Output of a DFT surrogate for materials that may not exist (not simulated directly):

Compound & Theory & Remark & Valence band step from β-In$_{0.5}$Ga$_{1.5}$O$_3$ to β-Al$_{1.25}$In$_{0.25}$Ga$_{0.5}$O$_3$ [eV] \\
\hline
β-Al$_{1.25}$In$_{0.25}$Ga$_{0.5}$O$_3$–β-In$_{0.5}$Ga$_{1.5}$O$_3$ heterointerface (substrate: β-Al$_{0.75}$Ga$_{1.25}$O$_3$($\bar{2}$01)) & an ML model of a dielectric-dependent hybrid+SOC & this method failed a lab check & -0.47 \\